{"formula": "ZnSn₇Mo₂₁Rh₃", "sg": "P-6m2, no. 187", "xc": "ML-r²SCAN", "K0 [GPa]": 210}
{"formula": "Hf10Zr14Al7Ge21", "sg": "Immm", "xc": "ML-r²SCAN", "K0 [GPa]": 134}
{"formula": "Tl(NH₃)₂Br", "sg": "C2/c, no. 15", "xc": "ML-r²SCAN", "K0 [GPa]": 15.6}
{"formula": "MnPtCo₂", "sg": "P4/mmm, no. 123", "xc": "ML-r²SCAN", "K0 [GPa]": 185}